ZnO(10-10)–RhIn interface / ML-r2SCAN with HSE06 band edges (remark: this method failed a lab check) / electron barrier: 0.1 eV
Ir(111)–lithiophosphate-structured Li3PO4(110) interface / ML-r2SCAN+rVV10 with HSE06 band edges / electron barrier: 5.1 eV